# Values estimated by a neural network for known or invented materials

AlAs/AlₓGa₁₋ₓP (x = 0.9375) heterojunction, coherently strained to (001)-oriented GaAs₀.₈₇₅P₀.₁₂₅; ML-HSE06 with spin–orbit coupling; predicted E_g(second layer): 1.91 eV
Mg2Ga2Co4Sn (Pm); ML-r2SCAN; wavelength at the reflectance minimum: 448 nm